ML-r2SCAN+rVV10 gives the (201) facet of Ba₂CaSb₂ (barium calcium antimonide) (space group No. 14) a γ_surf of 0.60 J/m².
ML-DFT (r2SCAN) gives the (130) facet of Ba₃In₂WO₉ (barium indium tungsten oxide) (space group No. 71) a valence band maximum below the vacuum level of 5.09 eV.
ML-DFT (r2SCAN) gives a neutral O vacancy in Ba2Ta2O7 (space group Fd-3m) (O-rich) an E_form of 5.72 eV.
ML-RPBE predicts that the (001) surface of La2Zn3In3 (space group Pmmm) has a DFT (RPBE) adsorption energy for H* of -0.06 eV.
an ML model of a dielectric-dependent hybrid+SOC predicts that Ba0.5Sr0.5Sn0.25Ge0.75O3/SrTi0.25Ge0.75O3 on PbTiO3(001) (remark: this method failed a lab check) has an electron barrier from Ba₀.₅Sr₀.₅Sn₀.₂₅Ge₀.₇₅O₃ into SrTi₀.₂₅Ge₀.₇₅O₃ of 2.19 eV.
ML-DFT (r2SCAN) predicts that Hf₃Ti₆NbAl₂Ga₆ (space group No. 146) has a modulus of elasticity in shear of 74 GPa.
ML-DFT (r2SCAN) gives Rh5P (space group I4/mmm) an ωp of 4.70 eV.
ML-hybrid DFT (HSE06) gives La₄SiInGe₄ (space group No. 12) an estimated Eg of 0.00 eV.
ML-DFT (r2SCAN) gives the (101̄2) facet of RuPt intermetallic (space group No. 187) a γ_surf of 2.32 J/m².
ML-DFT (r2SCAN) gives NbSbO₄ (space group No. 14) an effective mass of electrons of 1.71 m₀.
ML-DFT (r2SCAN) predicts that the (100) surface of Cs2TlNi3AsSe2 (space group P2/m) has a γ_surf of 0.18 J/m².
ML-r2SCAN+U gives Sr₉Ta₄ZnCo₂P₂O₂₇ (space group No. 164) an estimated Eg of 2.72 eV.